Values estimated by a neural network (not first-principles results)

* Ag(001) on Li-ended LiAlO2(101) (γ-LiAlO2 structure): ML-r2SCAN+rVV10 with HSE06 band edges Schottky barrier height for electrons 2.90 eV
* Cd(0001) on Ca-ended CaZrO3(010) (orthorhombic perovskite structure): ML-r2SCAN+rVV10 with HSE06 band edges Schottky barrier height for electrons 2.12 eV
* Pb-terminated lead titanate (100)/hafnium(0001) interface: ML-r2SCAN+rVV10 with HSE06 band edges Schottky barrier height for electrons 0.53 eV
* lanthanum oxybromide (001)/platinum(111) interface: ML-r2SCAN+rVV10 with HSE06 band edges Schottky barrier height for electrons 2.29 eV
* 4H-structured silicon carbide (101̄0)/indium(101) interface: ML-r2SCAN+rVV10 with HSE06 band edges Schottky barrier height for electrons 1.63 eV
* strontium orthotitanate (001)/Cu₃Au(111) interface: ML-r2SCAN+rVV10 with HSE06 band edges Schottky barrier height for electrons 1.04 eV
* Bi(0001) on MgO(110) (rock salt structure): ML-r2SCAN+rVV10 with HSE06 band edges Schottky barrier height for electrons 3.68 eV
* magnesium orthosilicate (100)/CuZn(110) interface: ML-r2SCAN+rVV10 with HSE06 band edges Schottky barrier height for electrons 3.43 eV
* lithium gallate (010)/vanadium(110) interface: ML-r2SCAN+rVV10 with HSE06 band edges Schottky barrier height for electrons 0.81 eV
* Ni(111) on LaOBr(001) (matlockite structure): ML-r2SCAN+rVV10 with HSE06 band edges Schottky barrier height for electrons 1.44 eV
* yttrium oxyfluoride (0001)/palladium(001) interface: ML-r2SCAN+rVV10 with HSE06 band edges Schottky barrier height for electrons 3.67 eV
* lithium gallate (010)/gold(111) interface: ML-r2SCAN+rVV10 with HSE06 band edges Schottky barrier height for electrons 2.28 eV
* Hf-terminated strontium hafnate (010)/lead(001) interface: ML-r2SCAN+rVV10 with HSE06 band edges Schottky barrier height for electrons 2.48 eV
* yttrium fluoride (111)/CuZn(110) interface: ML-r2SCAN+rVV10 with HSE06 band edges Schottky barrier height for electrons 4.15 eV
* lanthanum phosphate (010)/sodium(110) interface: ML-r2SCAN+rVV10 with HSE06 band edges Schottky barrier height for electrons 1.94 eV
* strontium fluoride (110)/tin(100) interface: ML-r2SCAN+rVV10 with HSE06 band edges Schottky barrier height for electrons 3.90 eV
* YLF(112)/lead(001) interface: ML-r2SCAN+rVV10 with HSE06 band edges Schottky barrier height for electrons 3.77 eV
* cadmium fluoride (110)/nickel monoaluminide (110) interface: ML-r2SCAN+rVV10 with HSE06 band edges Schottky barrier height for electrons 0.13 eV
* Zr(0001) on ZrO2(100) (polar orthorhombic hafnia structure): ML-r2SCAN+rVV10 with HSE06 band edges Schottky barrier height for electrons 1.07 eV
* potassium bromide (110)/lead(111) interface: ML-r2SCAN+rVV10 with HSE06 band edges Schottky barrier height for electrons 2.38 eV
* TiO2-terminated strontium titanate (001)/cobalt(0001) interface: ML-r2SCAN+rVV10 with HSE06 band edges Schottky barrier height for electrons 0.35 eV
* Cd(0001) on ZnTiO3(10−14) (ilmenite structure): ML-r2SCAN+rVV10 with HSE06 band edges Schottky barrier height for electrons 0.87 eV
* tantalum(V) nitride (011)/rhodium(111) interface: ML-r2SCAN+rVV10 with HSE06 band edges Schottky barrier height for electrons 0.47 eV
* lanthanum oxide (0001)/rhenium(0001) interface: ML-r2SCAN+rVV10 with HSE06 band edges Schottky barrier height for electrons 1.87 eV